ML estimates for materials that may not exist (not simulated directly)

When a (110)-oriented surface of Zn₃BeSe₄ (Pmn2₁) (from the bulk band edges) is calculated with ML-hybrid DFT (HSE06), the electron affinity is 3.2 eV.
When Ba₂Al₂Se₃F₆ (Ama2) is calculated with ML-r²SCAN+rVV10 and r²SCAN, the E_bind of the hole polaron is 141 meV.
When Li₂CaMnI₆ (Fmm2) is calculated with ML-r²SCAN+U shifted to the HSE06 gap, the photovoltaic efficiency limit of a 0.5 μm film from direct optical transitions is 0 %.
When Ac₄Co₂N (Cmcm) is calculated with ML-DFT (r2SCAN), the reflectivity at 633 nm is 54 %.
We ran ML-DFT (r2SCAN) on MgAs2Ir3 (P4/mmm) and found that its interband part of Im ε(ω) at a photon energy of 5 eV is 10.
We ran ML-r²SCAN with HSE06 band edges on the HfPd₃/Si(001) interface (remark: this method failed a lab check) and found that its Schottky barrier to the valence band is 0.6 eV.
When W₉₂Sc₈ glass is calculated with ML-DFT (r2SCAN) (remark: a learned potential made the glass), the average atomic coordination is 13.
When Au5Sb3 (Cmmm) is calculated with ML-DFT (r2SCAN), the rms Fermi velocity ⟨v_F²⟩^(1/2) is 10 ×10⁵ m/s.
We ran ML-r²SCAN+rVV10 on NaYCd₂Te₂Se₂ (P3̄m1) and found that its hole DOS mass mdh is 1.6 m_0.
We ran ML-DFT (r2SCAN) on a (213̄0)-oriented surface of CaZnOSe (P6₃mc) and found that its estimated energy gap at the surface is 2.7 eV.
When Cr₄InSbO (Cmcm) is calculated with ML-DFT (r2SCAN), the N(EF) is 0.37 per eV per atom.
When AlVO4 (Cmmm) is calculated with ML-r²SCAN+U, the d ln M/d ln V is 0.9.
When BaAg₂SnOS₃ (P1) is calculated with ML-r²SCAN+rVV10 and r²SCAN, the largest piezoelectric energy harvesting (PEH) figure of merit is 1.1 GPa.
When SrCu₂SeSn (P4/nmm) is calculated with ML-DFT (r2SCAN), the interband part of Im ε(ω) at a photon energy of 5 eV is 6.9.
We ran ML-DFT (r2SCAN) on BaNiPd₄ (P3m1) and found that its characteristic Debye temperature Θ is 252 K.
We ran ML-DFT (r2SCAN) on LaHf₃Cu₄Ag₃Se₁₁ (P2₁/m) and found that its DOS effective mass md* of the conduction band is 1.4 m_0.
We ran ML-DFT (r2SCAN) on In4Ga2Si3S3 (I-42d) and found that its ionic dielectric constant is 4.4.
When TiTaI₆ (Fm3̄m) is calculated with ML-r²SCAN+U, the bulk modulus −V(∂P/∂V) is 17 GPa.
We ran ML-hybrid DFT (HSE06) on CaCeReH₆ (F4̄3m) and found that its largest atom-resolved magnetic moment is 1.0 μ_B.
When Ca₃PdP₂ (Pnma) is calculated with ML-DFT (r2SCAN), the E(VB) − E(VB−1) is 0.00 eV.
We ran ML-r²SCAN with HSE06 band edges on CaAl2 on Ge(111) (remark: this method failed a lab check) and found that its Schottky barrier to the valence band is 0.2 eV.
When P2₁/m ZrTe₃(001) grown on C2/m CoGe(100) is calculated with ML-r²SCAN+rVV10, the work function of the film minus that of the substrate is 0.2 eV.
We ran ML-r²SCAN+rVV10 on Mn5SnSe2 (I4/mmm) and found that its rms Fermi velocity ⟨v_F²⟩^(1/2) is 2.8 ×10⁵ m/s.
We ran ML-r²SCAN+rVV10 on Hf3TiS8 (R-3m) (at 300 K) and found that its thermal-conductivity-weighted median phonon group velocity is 3.0 km s⁻¹.
When Y6(SnH2)2Pd5 (C2/m) is calculated with ML-r²SCAN+D4, the volume per atom is 18 Å³/atom.
When BeCuMoS3O (Imma) is calculated with ML-r²SCAN+U, the volume per atom is 15 Å³/atom.
When ScMg3Zn8 (R3m) is calculated with ML-DFT (r2SCAN), the interband part of Im ε(ω) at a photon energy of 0.75 eV is 82.
When La₂Ni₄InSn (P3̄m1) is calculated with ML-DFT (r2SCAN), the solar absorptance αs (opaque) is 43 %.
When CsInTe₂ (C2/c) is calculated with ML-DFT (r2SCAN), the total magnetic moment per atom is 0.00 μB per atom.
We ran ML-DFT (r2SCAN) on Re₂Co₄GeSi (P4/mmm) and found that its volume per atom is 12 Å³/atom.
We ran ML-DFT (r2SCAN) on Sc₂Mn₃Ge₅ (Cmc2₁) and found that its N(EF) is 0.43 per eV per atom.
When Pb₂HfSb₃ (P6₃/mmc) is calculated with ML-r²SCAN+rVV10, the elastic constant C44 is 21 GPa.